Estimated by a model fitted to DFT

1. Fm-3m ThSe(100) on I4/mcm Hf2Ge(101): estimated r²SCAN+rVV10 separation work 1.94 J/m2
2. NbGe$_2$(10$\bar{1}$1) (P6$_2$22)/Os(10$\bar{1}$1) (P6$_3$/mmc): estimated r²SCAN+rVV10 separation work 4.98 J/m2